Learned estimates of DFT results for real and hypothetical materials (not first-principles results).

ML-r²SCAN gives Sn4BAg3 in P4/mmm an interband contribution to ε2 at 1.25 eV of 36.9. ML-r²SCAN gives tetragonal IrAuGa2 in P4/mmm an atomic volume of 15.4 Å3/atom. ML-r²SCAN predicts that orthorhombic Lu3Y13O24 in Ama2 has a phonon contribution to the Helmholtz free energy (T = 200 K) of 48.3 meV atom⁻¹. ML-r2SCAN+rVV10 with HSE06 band edges predicts that a F dopant on a Se site (F_Se) in rhombohedral CdGaSbSe in R3m (at the defect's most favorable μ limit) (remark: further charges may be stable) has a charge-state -1 formation energy (EF at the VB maximum) of 2.14 eV.